# ML estimates for real and hypothetical materials

InBa$_{2}$SbS$_{5}$ [Cmc2$_{1}$, no. 36], temperature: 300
functional: ML-r2SCAN meta-GGA
mean lattice thermal conductivity with one isotope of each element at 300 K by the Boltzmann equation in r2SCAN: 1.12 W/(m K)

MoCa$_{3}$O$_{6}$ [P4$_{2}$/mmc, no. 131]
functional: ML-r2SCAN meta-GGA
bulk modulus: 118 GPa

AlPSe$_{3}$S [P1, no. 1]
functional: ML-r2SCAN+rVV10
static dielectric constant: 8.0

In$_{5}$CsTe$_{8}$ [C2/m, no. 12]
functional: ML-r2SCAN meta-GGA
electronic permittivity: 9.6

interface of Ge with ZnSe$_{0.375}$Te$_{0.625}$, pseudomorphic on AlAs$_{0.875}$P$_{0.125}$(001)
functional: ML-HSE06 + spin-orbit coupling
remark: this method failed a lab check
electron barrier from the first layer into the second: 0.39 eV

Sr₂Mn(CN)₂ [Ibam, no. 72]
functional: ML-r2SCAN meta-GGA
shear modulus: 41.0 GPa

ZnSi$_{2}$P$_{3}$ [Imm2, no. 44]
functional: ML-r2SCAN meta-GGA
estimated band gap: 0.00 eV

(100)-oriented Y$_{4}$O$_{5}$S surface [C2/m, no. 12]
functional: ML-r2SCAN+rVV10
ionization potential: 5.66 eV